According to ML-r2SCAN+U, V2SnMgO6 (P1) has a Debye temperature of 622 K.
At the ML-r²SCAN level, Y2RuAuC (P4/mmm) shows a Debye temperature of 329 K.
According to ML-r²SCAN, NiLaO3 (Pnma) has a Debye temperature of 475 K.
At the ML-r2SCAN+U level, MnLiNaO2 (C2/m) shows a Debye temperature of 501 K.
According to ML-r2SCAN+rVV10, Hf7Ti2TeC7O34 (C2/c) has a Debye temperature of 476 K.
According to ML-r²SCAN, Pu2Zn17 (R-3m) has a Debye temperature of 339 K.
At the ML-r²SCAN level, Ru2O2Cl3 (C2/c) shows a Debye temperature of 369 K.
According to ML-r²SCAN, MgCoMn2 (Imm2) has a Debye temperature of 449 K.
According to ML-r²SCAN, Ba2PO4F (C2/c) has a Debye temperature of 313 K.
According to ML-r²SCAN, Hf4Ge9Mo3W2 (P-6m2) has a Debye temperature of 385 K.
At the ML-r²SCAN level, Zn2IrY (Cmcm) shows a Debye temperature of 220 K.
According to ML-r2SCAN+rVV10, Bi2CaSe2S2 (R-3m) has a Debye temperature of 214 K.
According to ML-r²SCAN, PoS2 (I4/m) has a Debye temperature of 167 K.
According to ML-r²SCAN, La3AlO3Se3 (P-1) has a Debye temperature of 300 K.
According to ML-r²SCAN, ScCaSr2O4F (R3m) has a Debye temperature of 484 K.
At the ML-r²SCAN level, Ti4MoC5 (I4/m) shows a Debye temperature of 925 K.
At the ML-r2SCAN+rVV10 level, BiSn2Ba2 (Cmmm) shows a Debye temperature of 165 K.
According to ML-r²SCAN, RhAlBiYO6 (P-3m1) has a Debye temperature of 481 K.
At the ML-r²SCAN level, NaSbHf2S6 (P2_1/c) shows a Debye temperature of 242 K.
According to ML-r²SCAN, Sn2Ca (P6_3/mmc) has a Debye temperature of 217 K.
According to ML-r²SCAN, Ni5Y4Ca (P4/mmm) has a Debye temperature of 301 K.
At the ML-r²SCAN level, Sn3Pt2IrSr3 (P-62m) shows a Debye temperature of 216 K.
According to ML-r²SCAN, DyPr2O2 (I4/mmm) has a Debye temperature of 274 K.
At the ML-r²SCAN level, PtIrLa2 (Amm2) shows a Debye temperature of 172 K.